formula; space group; functional; remark; result
(01-12)-oriented rhombohedral AuPt3Sr8 surface; No. 148; ML-r2SCAN meta-GGA; -; surface formation energy 0.51 J/m²
tetragonal PbTiO3(100)/orthorhombic FeP2(101) stack; -; ML-r2SCAN+rVV10; this method failed a lab check; ideal work of separation (W_sep) 1.60 J/m²